Surrogate-model predictions

## GaP, Zr_i, q = +1, zinc-blende
ML-estimated r2SCAN results
energy barrier for diffusion (excluding formation): 1.85 eV

## ZrO2 (space group P42/nmc), substitutional Se on the O sublattice diffusing with a O vacancy, q = 0, tetragonal
ML-predicted r2SCAN results
long-range migration barrier: 2.6 eV

## C (space group Fd-3m), Br migration by the interstitial mechanism, diamond-cubic, charge 0
surrogate r2SCAN results
kinetic barrier to long-range diffusion: 4.95 eV

## bixbyite In2O3, -3 state of N on interstitial sites
ML-estimated HSE06 results
activation energy for migration: 2.11 eV

## germanium, Nb_i^+1
ML-predicted r2SCAN results
migration energy: 1.34 eV

## 4H-CSi, migration of the vanadium interstitial, neutral charge state
ML-HSE06 results
migration barrier: 2.96 eV

## HfSiO4, Fe_int with charge +1, zircon-type
ML-r2SCAN results
hopping barrier for long-range diffusion: 0.52 eV

## AlAs (space group F-43m), +1 state of the interstitial Co atom, zinc-blende
surrogate r2SCAN results
migration barrier: 0.6 eV